Estimates for ideal, clean interfaces

Formula; Functional; Remark; W_sep [J/m^2]
VB2 (10-11) (P6/mmm) grown on Au (100) (Fm-3m); ML-predicted r2SCAN+rVV10; -; 2.55
R-3m Y2C(10-14) on Fd-3m ZrW2(110); ML-predicted r2SCAN+rVV10; -; 3.13
TaB2 (10-12) (P6/mmm) grown on K2PtCl6 (100) (Fm-3m); ML-predicted r2SCAN+rVV10; this method failed a lab check: work of separation; 0.98
Ti2AlC (0001) (P6_3/mmc) grown on ScNbO4 (110) (P2/c); ML-predicted r2SCAN+rVV10; this method failed a lab check: work of separation; 2.71
Ta5N6 (0001) (P6_3/mcm) grown on SrMg (111) (Pm-3m); ML-predicted r2SCAN+rVV10; -; 2.18
P63/mmc WSe2(0001) on P-3c1 Mg4Ta2O9(0001); ML-predicted r2SCAN+rVV10; -; 0.41
Pm-3m ZrRh3(111) on P-3m1 Sc2C(10-10); ML-predicted r2SCAN+rVV10; -; 3.01
Tc (0001) (P6_3/mmc) grown on AgInS2 (110) (I-42d); ML-predicted r2SCAN+rVV10; this method failed a lab check: work of separation; 2.19
NdMg2 (110) (Fd-3m) grown on Nb5Te4 (110) (I4/m); ML-predicted r2SCAN+rVV10; -; 1.41
TaNi3 (010) (Pmmn) grown on Mn5Ge3 (10-10) (P6_3/mcm); ML-predicted r2SCAN+rVV10; -; 3.83
Cu3Al (001) (Pmmn) grown on LiPd (0001) (P-6m2); ML-predicted r2SCAN+rVV10; -; 3.01
Pd (111) (Fm-3m) grown on Ag2GeO3 (010) (P2_12_12_1); ML-predicted r2SCAN+rVV10; this method failed a lab check: work of separation; 1.82
Si2N2O (110) (Cmc2_1) grown on PdF4 (010) (Fdd2); ML-predicted r2SCAN+rVV10; -; 2.92
P6222 NbSi2(10-10) on Pm-3m NbRh3(110); ML-predicted r2SCAN+rVV10; -; 5.39
Ce(111) on VN(110) (rock salt structure); ML-predicted r2SCAN+rVV10; this method has passed no lab check, and failed one on pairs that react; 3.81
Cu2ZnSnS4 (100) (I-4) grown on SrSb2O6 (10-12) (P-31m); ML-predicted r2SCAN+rVV10; -; 0.87